These calculated values have been blurred a little, so none is exact.

The approximate r²SCAN number for the Em (3D, upper bound) of La_i diffusion in zircon-type ZrSiO4 (I41/amd, charge state +3) (remark: In r2SCAN a form with the displaced host atom further from the guest, or the host further rearranged, lies up to 0.2 eV below the lowest compact form) is 2.34 eV.
The approximate r²SCAN result for the Em (3D, upper bound) of vacancy-assisted diffusion of substitutional N on O sites in monoclinic ZrO2 (P21/c, charge state +1) is 2.36 eV.
The approximate r²SCAN data give the Em (3D, upper bound) for Ru_i diffusion in zircon-type ZrSiO4 (I41/amd, charge state +2) (remark: At the highest saddle the closed shell isn't the lowest electronic state; If the spin changes on the way, to 2 unpaired electrons, the barrier in r2SCAN could be as low as 1.82 eV; If the spin changes on the way, to 2 unpaired electrons, the barrier in HSE06 could be as low as 1.93 eV) as 4.14 eV.
Our approximate r²SCAN estimate of the Em (3D, upper bound) for Ga migration by the interstitial mechanism in Al2O3 (C2/m, θ-phase, charge +3) is 1.5 eV.
